Machine-learning estimates, not calculations

[ML-estimated r2SCAN+rVV10] HfTe₅(021) on an InF₃(011̄2) substrate (remark: this method failed a lab check: work of separation): work of separation W_sep = 0.4 J m⁻²
[ML-estimated r2SCAN+rVV10] P6/mmm YCu5(11-21) on Pm-3m LaZn(111): work of separation W_sep = 2.53 J m⁻²
[ML-estimated r2SCAN+rVV10] β-Co(111) on a CoAl(110) substrate: work of separation W_sep = 4.35 J m⁻²
[ML-estimated r2SCAN+rVV10] Ti₅Si₃(101̄1) on a RbLuSe₂(0001) substrate (remark: this method failed a lab check: work of separation): work of separation W_sep = 0.45 J m⁻²
[ML-estimated r2SCAN+rVV10] SrRuO₃(010) on a Cu₃Sn(001) substrate: work of separation W_sep = 1.7 J m⁻²
[ML-estimated r2SCAN+rVV10] KNdTe₂(0001) on a KO(111) substrate: work of separation W_sep = 0.75 J m⁻²
[ML-estimated r2SCAN+rVV10] Sc₃InN(110) on a PdSb₂(110) substrate: work of separation W_sep = 2.88 J m⁻²
[ML-estimated r2SCAN+rVV10] AlB₂(101̄2) on a Sr(101̄0) substrate: work of separation W_sep = 2.11 J m⁻²
[ML-estimated r2SCAN+rVV10] Ru(101̄0) on a PaAs(100) substrate: work of separation W_sep = 4.55 J m⁻²
[ML-estimated r2SCAN+rVV10] MnPt(110) on a TaB₂(0001) substrate: work of separation W_sep = 4.68 J m⁻²
[ML-estimated r2SCAN+rVV10] interface between Zn(0001) and wurtzite-structured ZnO(112̄0) (remark: this method failed a lab check: a work of adhesion's change between two substrates): work of separation W_sep = 1.02 J m⁻²
[ML-estimated r2SCAN+rVV10] interface between Os(0001) and Ga₂O₃(010) (β-gallia type) (remark: this method failed a lab check: a work of adhesion's change between two substrates): work of separation W_sep = 2.17 J m⁻²
[ML-estimated r2SCAN+rVV10] Zn(0001) on a FeSi(100) substrate (remark: this method failed a lab check: work of separation): work of separation W_sep = 2.62 J m⁻²
[ML-estimated r2SCAN+rVV10] VFeSb(110) on a LaTaO₄(100) substrate: work of separation W_sep = 1.26 J m⁻²
[ML-estimated r2SCAN+rVV10] RbN₃(001) on a LiF(100) substrate: work of separation W_sep = 0.18 J m⁻²
[ML-estimated r2SCAN+rVV10] Zr₅Al₃C(101̄0) on a CdGeAs₂(110) substrate (remark: this method failed a lab check: work of separation): work of separation W_sep = 2.34 J m⁻²